ML estimates for known or invented materials (not first-principles results)

hexagonal scandium (P6₃/mmc), dilute Au impurity; ML-r2SCAN meta-GGA; solution energy relative to the elemental solute: -1.3 eV
monoclinic Ca₂BeZn₃P₄ (calcium beryllium zinc phosphide) (P2₁/m), (101̄) facet; an ML model of the study of adsorption in HSE06 (starting from r²SCAN+rVV10's structures); sulfur adsorption energy calculated with the HSE06 hybrid functional: -0.5 eV
monoclinic Tl₂CuVO₆ (thallium copper vanadium oxide) (C2); ML-r2SCAN meta-GGA; estimated bandgap energy: 0.2 eV
corundum-type Al₂O₃(011̄2) covered by Zn(0001); ML-r²SCAN+rVV10 with HSE06 band edges; electron injection barrier: 3.7 eV